{"formula": "Ba₃ZrCl₁₀", "sg": "Cmcm", "xc": "ML-r²SCAN", "ionic part of the relative permittivity": 7}
{"formula": "Sr4Zn7Hg4Te15", "sg": "P-1", "xc": "ML-r2SCAN and r2SCAN+rVV10", "ionic part of the relative permittivity": 8}
{"formula": "Y₂InFeO₆", "sg": "P2₁/c", "xc": "ML-r²SCAN", "ionic part of the relative permittivity": 18}
{"formula": "Y₃OsO₇", "sg": "Cmcm", "xc": "ML-r2SCAN and HSE06", "ionic part of the relative permittivity": 26}
{"formula": "Au₃SbS₃", "sg": "Pnnm", "xc": "ML-r²SCAN", "ionic part of the relative permittivity": 4.1}
{"formula": "NaZnInF₆", "sg": "P4₂nm", "xc": "ML-r²SCAN", "ionic part of the relative permittivity": 4.1}
{"formula": "ordered Mg₀.₅Cd₀.₅Te", "sg": "P4̄m2", "xc": "ML-r2SCAN and r2SCAN+rVV10", "ionic part of the relative permittivity": 2.7}
{"formula": "CaF₂", "sg": "Pn3̄m", "xc": "ML-r²SCAN", "ionic part of the relative permittivity": 8}
{"formula": "SrZnFe(PO₄)₂", "sg": "P1̄", "xc": "ML-r2SCAN+U and HSE06", "ionic part of the relative permittivity": 7}
{"formula": "CaInAlTe₄", "sg": "C2/m", "xc": "ML-r²SCAN", "ionic part of the relative permittivity": 5}
{"formula": "NaLaP2O7", "sg": "P21", "xc": "ML-r²SCAN", "ionic part of the relative permittivity": 6}
{"formula": "Ca₄Tm₂Zr₃S₁₃", "sg": "Cc", "xc": "ML-r²SCAN", "ionic part of the relative permittivity": 17}
{"formula": "Sr2Se3S", "sg": "P1", "xc": "ML-r2SCAN and r2SCAN+rVV10", "ionic part of the relative permittivity": 5}
{"formula": "HgNiCr₄O₈", "sg": "F4̄3m", "xc": "ML-r2SCAN+U and HSE06", "ionic part of the relative permittivity": 6}
{"formula": "Eu₂GeO₅", "sg": "C2/c", "xc": "ML-r²SCAN", "ionic part of the relative permittivity": 8}
{"formula": "Ca₂Ge₃O₈", "sg": "P2/c", "xc": "ML-r²SCAN", "ionic part of the relative permittivity": 7}
{"formula": "Pr₂CoTiO₆", "sg": "P2₁/c", "xc": "ML-r2SCAN+U and HSE06", "ionic part of the relative permittivity": 20}
{"formula": "MgHg2Zn2S5", "sg": "I-4m2", "xc": "ML-r2SCAN and r2SCAN+rVV10", "ionic part of the relative permittivity": 6}
{"formula": "MgZn2O3", "sg": "Cc", "xc": "ML-r²SCAN", "ionic part of the relative permittivity": 3.9}
{"formula": "Mn₂PtS₆", "sg": "C2/m", "xc": "ML-r2SCAN and r2SCAN+rVV10", "ionic part of the relative permittivity": 3.0}
{"formula": "Be₂ZrO₄", "sg": "Pbam", "xc": "ML-r²SCAN", "ionic part of the relative permittivity": 14}
{"formula": "K₂AgVS₄", "sg": "Fddd", "xc": "ML-r2SCAN and r2SCAN+rVV10", "ionic part of the relative permittivity": 3.4}
{"formula": "Cu4HfTe4", "sg": "I-42m", "xc": "ML-r²SCAN", "ionic part of the relative permittivity": 0.7}
{"formula": "Lu₃TaO₇", "sg": "P1̄", "xc": "ML-r²SCAN", "ionic part of the relative permittivity": 24}
{"formula": "KSbSe₂", "sg": "P2₁/c", "xc": "ML-r2SCAN and r2SCAN+rVV10", "ionic part of the relative permittivity": 10}
{"formula": "Mg8Hg3BeS12", "sg": "P1", "xc": "ML-r2SCAN and HSE06", "ionic part of the relative permittivity": 4.3}
{"formula": "KHSO₄", "sg": "P2₁/c", "xc": "ML-r²SCAN", "ionic part of the relative permittivity": 2.9}
{"formula": "FeY₂Te₄", "sg": "Fd3̄m", "xc": "ML-r2SCAN+U and PBEsol+U", "ionic part of the relative permittivity": 7}
{"formula": "AgCoO2", "sg": "P63/mmc", "xc": "ML-r2SCAN+U and HSE06", "ionic part of the relative permittivity": 2.0}
{"formula": "NpMn2CrCdF12", "sg": "P1", "xc": "ML-r2SCAN+U+rVV10 and HSE06", "ionic part of the relative permittivity": 5}
{"formula": "Ba3Mo2S9", "sg": "R-3c", "xc": "ML-r2SCAN and HSE06", "ionic part of the relative permittivity": 10}
{"formula": "NaTaO(TeO₃)₂", "sg": "Cmcm", "xc": "ML-r2SCAN and r2SCAN+rVV10", "ionic part of the relative permittivity": 21}